Estimates, from a fitted model

Columns: ML-estimated direct gap [eV]; ML-estimated Debye temperature [K]; ML-estimated band gap E_g [eV]; ML-estimated shear modulus [GPa]
La0.8Bi1.2Se3 | 0.96 191 0.50 22.1
Si1 Te3 V1 | 1.10 216 0.39 18.8
Ba2Ca2Sb2S | 1.22 218 1.08 23.3
Co1 Ge3 P3 | 1.04 467 0.87 69
Gd0.4Er0.6N | 1.64 453 1.41 117
Gd1 I1 O1 | 4.03 199 4.51 23.6
CrSi6O6 | 2.50 606 2.50 58
Be3 N1 Sb1 | 1.74 509 0.88 65